ML estimates for possibly hypothetical materials (not simulated directly)

Within ML-HSE06 + spin-orbit coupling, In0.5625Ga0.4375As0.875P0.125/Ga0.3125In0.6875As, strained to InAs (001) (remark: this method failed a lab check) is found to have a hole barrier from the first layer into the second of 0.03 eV.
Hg0.125Mg0.875S0.75Te0.25/Zn0.875Mg0.125S0.375Se0.5Te0.125, strained to In0.875Ga0.125P (001) was studied in ML-HSE06 + spin-orbit coupling (remark: this method failed a lab check), where its hole barrier from the first layer into the second equals -0.30 eV.
Within ML-HSE06 + spin-orbit coupling, Cd0.9375Zn0.0625Te/CdTe0.8125S0.1875, strained to CdTe (001) (remark: this method failed a lab check) is found to have a hole barrier from the first layer into the second of 0.05 eV.
Within ML-HSE06 + spin-orbit coupling, Ga0.9375Al0.0625As/ZnTe0.5S0.5, strained to GaP (001) (remark: this method failed a lab check) is found to have a hole barrier from the first layer into the second of 0.35 eV.
Within ML-HSE06 + spin-orbit coupling, Ga0.3125In0.6875As/In0.1875Al0.8125As0.75Sb0.25, strained to InP (001) (remark: this method failed a lab check) is found to have a hole barrier from the first layer into the second of 0.16 eV.
Within ML-HSE06 + spin-orbit coupling, AlAs/GaP0.0625As0.9375, strained to GaAs (110) (remark: this method failed a lab check) is found to have a hole barrier from the first layer into the second of -0.56 eV.
In0.625Ga0.375As0.9375P0.0625/AlSb0.25As0.75, strained to InP (110) was studied in ML-HSE06 + spin-orbit coupling (remark: this method failed a lab check), where its hole barrier from the first layer into the second equals 0.17 eV.
Within ML-HSE06 + spin-orbit coupling, In0.1875Al0.8125P0.8125Sb0.1875/Mg0.4375Zn0.5625Se, strained to CdS (001) (remark: this method failed a lab check) is found to have a hole barrier from the first layer into the second of 1.04 eV.
AlSb/In0.1875Al0.5Ga0.3125P0.1875Sb0.8125 on InP(001) was studied in ML-HSE06 + spin-orbit coupling (remark: this method failed a lab check), where its hole barrier from the first layer into the second equals -0.08 eV.
GaAs/AlP0.9375Sb0.0625 on GaP0.9375Sb0.0625(110) was studied in ML-HSE06 + spin-orbit coupling (remark: this method failed a lab check), where its hole barrier from the first layer into the second equals 0.97 eV.
Within ML-HSE06 + spin-orbit coupling, Al0.75In0.25P/Ge0.6875Si0.3125, strained to AlP0.4375Sb0.5625 (001) (remark: this method failed a lab check) is found to have a hole barrier from the first layer into the second of -1.06 eV.
Within ML-HSE06 + spin-orbit coupling, Cd0.625Mg0.375Te/Hg0.6875Mg0.3125Te on CdTe(001) (remark: this method failed a lab check) is found to have a hole barrier from the first layer into the second of -0.39 eV.
Within ML-HSE06 + spin-orbit coupling, Cd0.8125Zn0.1875Se/Hg0.25Cd0.75S0.125Se0.875, strained to GaSb (001) (remark: this method failed a lab check) is found to have a hole barrier from the first layer into the second of -0.08 eV.
CdSe/Mg0.4375Zn0.5625Te, strained to GaSb (001) was studied in ML-HSE06 + spin-orbit coupling (remark: this method failed a lab check), where its hole barrier from the first layer into the second equals -0.56 eV.
Within ML-HSE06 + spin-orbit coupling, In0.4375Al0.25Ga0.3125As0.625P0.375/Al0.75In0.25As, strained to InP (001) (remark: this method failed a lab check) is found to have a hole barrier from the first layer into the second of 0.12 eV.
Within ML-HSE06 + spin-orbit coupling, Ga0.625Al0.375As/Hg0.1875Zn0.8125S0.5Se0.5, strained to GaAs (110) (remark: this method failed a lab check) is found to have a hole barrier from the first layer into the second of 0.82 eV.